A fitted model's guesses (not first-principles results).

Calculations on cubic Rb2CaPuO6 in Fm-3m with ML-r2SCAN (remark: without LO-TO splitting) yield a highest phonon wavenumber at q = 0 (without LO–TO splitting) of 731 1/cm.
With ML-r2SCANh, we obtain for rhombohedral SrN2 in R3 (remark: without LO-TO splitting) a highest phonon wavenumber at q = 0 (without LO–TO splitting) of 1508 1/cm.
Calculations on BaPdIrO6 in P-31c with ML-r2SCAN (remark: without LO-TO splitting) yield a highest phonon wavenumber at q = 0 (without LO–TO splitting) of 683 1/cm.
With ML-r2SCAN, we obtain for MoNiB in Pnma (remark: without LO-TO splitting) a highest phonon wavenumber at q = 0 (without LO–TO splitting) of 590 1/cm.
With ML-r2SCAN, we obtain for triclinic Sr9Ca6Te5O30 in P1 (remark: without LO-TO splitting) a highest phonon wavenumber at q = 0 (without LO–TO splitting) of 749 1/cm.
With ML-r2SCAN+U, we obtain for tetragonal HfNbVO6 in P42nm (remark: without LO-TO splitting) a highest phonon wavenumber at q = 0 (without LO–TO splitting) of 818 1/cm.
With ML-r2SCAN, we obtain for cubic ordered In0.25Ga0.75Sb in P-43m (remark: without LO-TO splitting) a highest phonon wavenumber at q = 0 (without LO–TO splitting) of 214 1/cm.
Calculations on trigonal TlBaVO4 in P3m1 with ML-r2SCAN (remark: without LO-TO splitting) yield a highest phonon wavenumber at q = 0 (without LO–TO splitting) of 865 1/cm.
With ML-r2SCAN+rVV10, we obtain for Ba6Te3Se2S in C2/m (remark: without LO-TO splitting) a highest phonon wavenumber at q = 0 (without LO–TO splitting) of 164 1/cm.
With ML-r2SCAN, we obtain for Cs2RbLiF4 in P2/m (remark: without LO-TO splitting) a highest phonon wavenumber at q = 0 (without LO–TO splitting) of 436 1/cm.
With ML-r2SCAN, we obtain for rhombohedral Cs3Rb2Pd10O15 in R-3m (remark: without LO-TO splitting) a highest phonon wavenumber at q = 0 (without LO–TO splitting) of 632 1/cm.
With ML-r2SCAN, we obtain for ScSbS3 in R-3m (remark: without LO-TO splitting) a highest phonon wavenumber at q = 0 (without LO–TO splitting) of 332 1/cm.
Calculations on Cd2AuGaSe4 in Cm with ML-r2SCAN (remark: without LO-TO splitting) yield a highest phonon wavenumber at q = 0 (without LO–TO splitting) of 251 1/cm.
Calculations on Y3O2(SeO3)2F in Pnma with ML-r2SCAN (remark: without LO-TO splitting) yield a highest phonon wavenumber at q = 0 (without LO–TO splitting) of 847 1/cm.
Calculations on EuBr2 in P4/n with ML-r2SCAN+rVV10 (remark: without LO-TO splitting) yield a highest phonon wavenumber at q = 0 (without LO–TO splitting) of 152 1/cm.
Calculations on triclinic Rb2Ba2Sn2TeMo2O14 in P-1 with ML-r2SCAN0 (remark: without LO-TO splitting) yield a highest phonon wavenumber at q = 0 (without LO–TO splitting) of 907 1/cm.
With ML-r2SCAN+U, we obtain for rhombohedral Cu4Co3AlO8 in R-3m (remark: without LO-TO splitting) a highest phonon wavenumber at q = 0 (without LO–TO splitting) of 749 1/cm.
Calculations on triclinic Mn2MoGe in P-1 with ML-r2SCAN (remark: without LO-TO splitting) yield a highest phonon wavenumber at q = 0 (without LO–TO splitting) of 274 1/cm.
With ML-r2SCAN, we obtain for tetragonal GdLu2H3O3 in I-4m2 (remark: without LO-TO splitting) a highest phonon wavenumber at q = 0 (without LO–TO splitting) of 1319 1/cm.
With ML-r2SCAN, we obtain for Ac3GaO6 in Pcca (remark: without LO-TO splitting) a highest phonon wavenumber at q = 0 (without LO–TO splitting) of 674 1/cm.
With ML-r2SCAN, we obtain for tetragonal La2Y3Mn10Si10 in I4/mmm (remark: without LO-TO splitting) a highest phonon wavenumber at q = 0 (without LO–TO splitting) of 375 1/cm.
Calculations on PdZrO4 in Cmmm with ML-r2SCANh (remark: without LO-TO splitting) yield a highest phonon wavenumber at q = 0 (without LO–TO splitting) of 759 1/cm.
Calculations on BaRh2S4 in P21/m with ML-r2SCANh (remark: without LO-TO splitting) yield a highest phonon wavenumber at q = 0 (without LO–TO splitting) of 405 1/cm.
With ML-r2SCAN, we obtain for orthorhombic CaMgO2 in Pna21 (remark: without LO-TO splitting) a highest phonon wavenumber at q = 0 (without LO–TO splitting) of 605 1/cm.
Calculations on monoclinic CaBi2RuO8 in P2/m with ML-r2SCAN (remark: without LO-TO splitting) yield a highest phonon wavenumber at q = 0 (without LO–TO splitting) of 655 1/cm.
With ML-r2SCAN, we obtain for Be7Sn(BO3)6 in R-3 (remark: without LO-TO splitting) a highest phonon wavenumber at q = 0 (without LO–TO splitting) of 1373 1/cm.
With ML-r2SCAN+rVV10, we obtain for Si2Na4S2 in Pna21 (remark: without LO-TO splitting) a highest phonon wavenumber at q = 0 (without LO–TO splitting) of 488 1/cm.
With ML-r2SCAN, we obtain for Ca2Tc3O8 in R-3m (remark: without LO-TO splitting) a highest phonon wavenumber at q = 0 (without LO–TO splitting) of 677 1/cm.
Calculations on tetragonal ZnSiAs2 in I-42d with ML-HSEsol (remark: without LO-TO splitting) yield a highest phonon wavenumber at q = 0 (without LO–TO splitting) of 415 1/cm.
With ML-r2SCAN, we obtain for Ho3Tm2S6 in C2/m (remark: without LO-TO splitting) a highest phonon wavenumber at q = 0 (without LO–TO splitting) of 311 1/cm.
With ML-r2SCAN, we obtain for orthorhombic HgMo2O7 in Cmc21 (remark: without LO-TO splitting) a highest phonon wavenumber at q = 0 (without LO–TO splitting) of 985 1/cm.
With ML-r2SCAN+rVV10, we obtain for tetragonal SmOI in P4/nmm (remark: without LO-TO splitting) a highest phonon wavenumber at q = 0 (without LO–TO splitting) of 505 1/cm.